Surrogate-model predictions

With ML-HSE, we obtain for a La–Na defect pair (LaHf–NaHf) in monoclinic hafnium(IV) oxide (space group #14) a binding energy (positive if they attract) (La_Hf(-1) + Na_Hf(0) → La_Hf–Na_Hf(-1)) of 0.88 eV. Calculations on a Ba–In defect pair (BaC–InSi) in 3C-carborundum (space group #216) with surrogate HSE yield a binding energy (positive if they attract) (Ba_C(0) + In_Si(-1) → Ba_C–In_Si(-1)) of 0.83 eV.